compound & symmetry & functional & real part of the complex refractive index at 589 nm \\
\hline
Sn$_3$Dy$_2$Ba$_2$F$_{19}$ & Ibam, No. 72 & ML-r2SCAN shifted to the HSE06 gap & 1.5 \\
InCs$_3$Rb$_2$Br$_6$ & C2/m, No. 12 & ML-r2SCAN+rVV10 shifted to the HSE06 gap & 1.8 \\
CrAsC$_5$ & C2/c, No. 15 & ML-r2SCAN shifted to the HSE06 gap & 3.1 \\
MnO$_2$Sr & P2$_1$/c, No. 14 & ML-r2SCAN+U shifted to the HSE06 gap & 2.0 \\
V9P18H7Cl14O12F3 & Pc & ML-r2SCAN+rVV10 shifted to the HSE06 gap & 2.1 \\
C$_{11}$H$_7$ClFP$_3$O & P$\bar{1}$, No. 2 & ML-r2SCAN+rVV10 shifted to the HSE06 gap & 1.9 \\
Cd(SH)Cl & Pmn21 & ML-r2SCAN+rVV10 shifted to the HSE06 gap & 2.1 \\
ZrHf$_2$Zn$_3$N$_6$ & C2/m, No. 12 & ML-r2SCAN shifted to the HSE06 gap & 2.8 \\
HfSO3 & C2/m & ML-r2SCAN+rVV10 shifted to the HSE06 gap & 2.1 \\
FrCsRbEuH6 & R-3m & ML-r2SCAN+rVV10 shifted to the HSE06 gap & 1.8 \\
C$_{22}$H$_{10}$Cl$_6$ & I4$_1$/acd, No. 142 & ML-r2SCAN+rVV10 shifted to the HSE06 gap & 1.9 \\
Co$_7$V$_{16}$CaB$_7$O$_{39}$ & P$\bar{1}$, No. 2 & ML-r2SCAN+U shifted to the HSE06 gap & 2.3 \\
Ti$_4$SrO$_8$ & C2/m, No. 12 & ML-r2SCAN+rVV10 shifted to the HSE06 gap & 2.1 \\
NbNaCs$_2$Te$_4$ & Fddd, No. 70 & an ML model of an independent-particle absorption spectrum (r2SCAN+rVV10, shifted to HSE06's gap) & 2.9 \\
Bi$_2$Ca$_2$Sr$_2$O & I4/mmm, No. 139 & ML-r2SCAN shifted to the HSE06 gap+SOC & 3.4 \\
Ba14YHf7Ag15S37 & C2/m & ML-r2SCAN shifted to the HSE06 gap & 2.7 \\